Estimates, from a fitted model

ML-estimated elastic constant C11 [GPa]:
La$_2$Tb$_3$Os$_4$ is 150
Cs$_2$TlAgBrCl$_5$ is 33
SmTeRu$_4$ is 210
YbYCo$_3$Tc$_2$ is 180
Sb6Te9C2S3 is 54
Ni$_5$Os$_3$ is 420
LuNi$_2$B$_2$C$_{0.98}$Cr$_{0.02}$ is 290
LaSi$_{12}$Ni$_4$ is 230
CaNi3Ga9 is 160
InSb$_6$PSe$_{13}$ is 42
Zr$_{0.94}$Nb$_{0.06}$ (space group #229) is 120
LuNO$_4$ is 150
Mo$_3$P$_7$ is 330
Mn$_3$Si$_3$B$_2$S$_{12}$ is 90
Co2B2SbRh is 320
Ca$_3$ZnNb$_2$O$_9$ is 230
Rh$_2$MnGa is 230
Mn0.06Pt0.94O is 300
CoN0.0364C0.8736 is 380
Ga$_3$WN$_5$ is 250
YVB$_3$Pt$_2$C is 330
NaBr$_{0.98}$Cl$_{0.02}$ (space group #225) is 40
Mn3Ni is 150
SrFeGaO$_4$ is 130